crystal & space group & method & E$_{form}$ [eV/atom] \\
\hline
SrAl2Zr2O8 & C2/c & ML-r2SCAN & -3.46 \\